crystal, space group, functional, result
Sc3Ga5ZrO14, P-1, ML-r2SCAN, frequency of the strongest IR mode 438 cm^-1
Y2PdMg, P21/m, ML-r2SCAN, "resistivity × MFP, worst axis 26.7 ×10⁻¹⁶ Ω m²"
C6 Ga5 Nb12 Pt1, Amm2, ML-r2SCAN, E_coh per atom 6.60 eV/atom
Ga1 Pd1 Si2, R3m, ML-r2SCAN+rVV10, atomic volume 17.0 Å³/atom
Ba1 Cu1 P1, P6_3/mmc, ML-r2SCAN, transverse wave speed cT 2.76 km s⁻¹
Bi1 O3 Rh1, Pnma, ML-r2SCAN, polaron binding energy for holes 59 meV
Mg1 Ru1, C222_1, ML-r2SCAN, DOS(EF) 0.465 per eV per atom
ordered LaY2Al0.25Ga1.75, Pm, ML-r2SCAN, atomic volume 26.9 Å³/atom
Ag1 Al1 S2, P3m1, ML-r2SCAN, vibrational free energy F_vib at T = 600 K -139 meV atom⁻¹
Cu3 O22 Te3 W4 Y1, P-42_1m, ML-r2SCAN+rVV10 shifted to the HSE06 gap, real refractive index (589 nm) 2.22
Au1 Rh1 Ta4, I422, ML-r2SCAN, imaginary part of the dielectric constant at a wavelength of 633 nm 26.0
O1 Ra1 Se3 W1, Cc, ML-r2SCAN, density 6.31 g/cm^3